MgAg<sub>2</sub>GeO<sub>4</sub> (No. 82), H<sub>i</sub> / ML-r²SCAN with HSE06 band edges (remark: further charges may be stable) / (0/1+) defect level above the top of the valence band: 1.92 eV
MgSr<sub>2</sub>TeO<sub>6</sub> (No. 12), N<sub>O</sub> / ML-DD-RSH-CAM (remark: further charges may be stable) / (0/1+) defect level above the top of the valence band: 2.50 eV